At the ML model of the study of adsorption in HSE06 (starting from r2SCAN's structures) level, a Ni2GeO4(100) slab (No. 227) shows a HSE06 adsorption energy of H2O of -1.07 eV.
At the ML-r2SCAN meta-GGA level, the (11-22) surface of CaTiSO6 (P312) shows an ionization potential (IP) of 7.26 eV.